Values estimated by a neural network for real and hypothetical materials (not first-principles results).

We ran ML-r2SCAN+rVV10 with HSE06 band edges on GeSe(100) (Pnma) grown on In$_{2}$O$_{3}$(01$\bar{1}$2) (R$\bar{3}$c) and found that its valence-band edge of GeSe above that of In$_{2}$O$_{3}$ is 2.60 eV.
When RbBr(110) (Fm$\bar{3}$m) grown on SrZrN$_{2}$(10$\bar{1}$4) (R$\bar{3}$m) is calculated with ML-r2SCAN+rVV10 with HSE06 band edges, the valence-band edge of RbBr above that of SrZrN$_{2}$ is -3.35 eV.
We ran ML-r2SCAN+rVV10 with HSE06 band edges on MgB$_{9}$N(0001) (R$\bar{3}$m) grown on Si(110) (Fd$\bar{3}$m), fit 3 and found that its valence-band edge of MgB$_{9}$N above that of Si is -0.62 eV.
We ran ML-r2SCAN+rVV10 with HSE06 band edges on Cmcm Sr3Sn2O7(100) on R-3m RbHoO2(10-14) (remark: 4f levels left out) and found that its valence-band edge of Sr$_{3}$Sn$_{2}$O$_{7}$ above that of RbHoO$_{2}$ is -0.36 eV.
When TiP$_{2}$S$_{6}$(110) (Fdd2) grown on SnO(001) (P4/nmm) is calculated with ML-r2SCAN+rVV10 with HSE06 band edges, the valence-band edge of TiP$_{2}$S$_{6}$ above that of SnO is -2.05 eV.
We ran ML-r2SCAN+rVV10 with HSE06 band edges on Fm-3m SrO(100) on Cmc21 Sr2Nb2O7(010) and found that its valence-band edge of SrO above that of Sr$_{2}$Nb$_{2}$O$_{7}$ is 1.86 eV.
We ran ML-r2SCAN+rVV10 with HSE06 band edges on GaN(110) (F$\bar{4}$3m) grown on Ba$_{2}$HfS$_{4}$(001) (I4/mmm) and found that its valence-band edge of GaN above that of Ba$_{2}$HfS$_{4}$ is -0.02 eV.
We ran ML-r2SCAN+rVV10 with HSE06 band edges on Fm-3m Li2O(111) on Pbca HfO2(010) and found that its valence-band edge of Li$_{2}$O above that of HfO$_{2}$ is 0.77 eV.
We ran ML-r2SCAN+rVV10 with HSE06 band edges on LaOF(100) (P4/nmm) grown on CaSe(100) (Fm$\bar{3}$m) and found that its valence-band edge of LaOF above that of CaSe is -2.50 eV.
We ran ML-r2SCAN+rVV10 with HSE06 band edges on YCuS$_{2}$(100) (Pnma) grown on SiGe(110) (F$\bar{4}$3m) and found that its valence-band edge of YCuS$_{2}$ above that of SiGe is -1.58 eV.
When KCl(100) (Fm$\bar{3}$m) grown on RuSi(100) (P2$_{1}$3), fit 2 is calculated with ML-r2SCAN+rVV10 with HSE06 band edges, the valence-band edge of KCl above that of RuSi is -3.86 eV.
We ran ML-r2SCAN+rVV10 with HSE06 band edges on SnTe(100) (Fm$\bar{3}$m) grown on ZnSe(110) (F$\bar{4}$3m) and found that its valence-band edge of SnTe above that of ZnSe is 1.61 eV.